- NiAl(110)/PbO(001): ML-r²SCAN+rVV10 (remark: this method failed a lab check) ideal work of separation (W_sep) 0.55 J m-2
- In0.6875Al0.3125P/In0.875Al0.125As on In0.375Ga0.625As(001): ML-HSE06 with spin–orbit coupling (remark: this method failed a lab check) valence band offset (In0.6875Al0.3125P relative to In0.875Al0.125As) -0.65 eV
- GaSb/In0.3125Al0.6875As0.375Sb0.625 heterojunction on a (001) InAs substrate: ML-HSE06 with spin–orbit coupling (remark: this method failed a lab check) conduction band offset (In0.3125Al0.6875As0.375Sb0.625 relative to GaSb) 0.24 eV
- Ca2As16Pd (R3m): ML-DFT (r2SCAN) E_form -0.26 eV/atom